Calculated results with some random noise added

alpha-GaN, Li_Ga-P_N pair; approximate HSE06 (remark: Li_Ga–P_N can rearrange into a lower defect); fixed-charge binding energy for Li_Ga(-1) + P_N(0) → Li_Ga–P_N(-1) 1.47 eV
β-Ga2O3, single Ca atom replacing Ga paired with the Zr_Ga substitutional defect at nearest-neighbour distance; approximate HSE06; binding energy evaluated at the conduction band's bottom 0.3 eV
zinc-blende CdTe (F-43m), nearest-neighbour pair of H at an interstitial site and a vacancy left by a missing Te atom; approximate HSE06; complex binding energy, v_Te(0) + H_i(+1) → v_Te–H_i(+1) 1.51 eV
bixbyite In2O3, Al_In-Mo_In complex; approximate HSE06; binding energy (positive if they attract) (Fermi level at the host's own trapped hole's level) -0.37 eV
HfZrO4 (Pc), complex of Al substituting for Hf and a vacancy left by a missing O atom at nearest-neighbour separation, an ordered alloy; approximate HSE06; binding energy (Fermi level at mid-gap) 1.4 eV
polar orthorhombic HfO2, empty Hf lattice site adjacent to an empty O lattice site; approximate HSE06 (remark: v_Hf–v_O(-4) may not be converged; v_Hf–v_O(-6) may not be converged); -4/-6 level, VBM-referenced 5.8 eV
θ-Al2O3, F on O's site next to Hf on Al's site; approximate HSE06; 0/-1 level, VBM-referenced 5.21 eV
4H-SiC, P in place of one Si atom next to an extra, interstitial H atom; approximate HSE06; binding energy (positive if they attract) (Fermi level at the valence band's top) -0.51 eV
β-Si3N4, diffusing Au interstitials, q = -1; approximate r2SCAN; activation energy for migration (along [0 0 1]) 0.27 eV
ZrO2, S_O–V_O pair in the +2 charge state, monoclinic; approximate r2SCAN; long-range migration barrier (within the (1 0 0) plane) 2.21 eV
wurtzite AlN, first-neighbour pair formed by a vacancy left by a missing Al atom and S substituting for N; approximate HSE06 (remark: S_N–v_Al can rearrange into a lower defect); ε(+1/0) − E_V 1.95 eV
zinc-blende SiGe (F-43m), nearest-neighbor pair of an oxygen interstitial and a silicon vacancy, an ordered alloy; approximate HSE06 (remark: v_Si–O_i(0) can rearrange into a lower defect; at or just beyond a band edge in HSE06); transition level below conduction band (+1/0) 1.28 eV
bixbyite Y2O3, Si on the Y sublattice adjacent to the Si-on-Y substitution; approximate HSE06 (remark: the host may rearrange around Si_Y–Si_Y(+4)); thermodynamic charge transition level (+4/+3) from the valence band 0.54 eV
SiO2, Cu on interstitial sites with charge +1, α-quartz; approximate r2SCAN; migration barrier (along [0 0 1]) 0.32 eV
TiN, interstitial He, rock-salt; approximate r2SCAN; migration barrier (in all three dimensions) 0.93 eV
MgO (Fm-3m), B on the Mg site paired with a Na atom occupying a Mg site; approximate HSE06; energy released by the reaction B_Mg(0) + Na_Mg(-1) → B_Mg–Na_Mg(-1) -0.03 eV